formula	symmetry	method	remark	highest optical phonon frequency at Γ [1/cm]
CaSc₂O₄	No. 63	ML-DFT (r2SCAN)	without LO-TO splitting	672
CoF₂	No. 14	ML-DFT (r2SCAN)	without LO-TO splitting	485
Ti₉BeCd₂S₁₈	No. 163	ML-DFT (r2SCAN)	without LO-TO splitting	465
Cs₃RbScSbF₁₂	No. 2	ML-DFT (r2SCAN)	without LO-TO splitting	626
NiZr(BO₃)₂	No. 148	ML-r2SCAN+U	without LO-TO splitting	1246
TaVO₄	No. 14	ML-r2SCAN+U	without LO-TO splitting	845
As3IO4	Imm2	ML-DFT (r2SCAN)	without LO-TO splitting	779
BiInSeO₆	No. 21	ML-r2SCAN+U	without LO-TO splitting	752
ZnCd₃HCl₇	No. 166	ML-r2SCAN+rVV10	without LO-TO splitting	1171
InGaTe3	Cc	ML-HSEsol	without LO-TO splitting	228
Sn₂SiS₄	No. 14	ML-r2SCAN+rVV10	without LO-TO splitting	542
Sr8Ca7Al2SiS20	P4/nmm	ML-DFT (r2SCAN)	without LO-TO splitting	567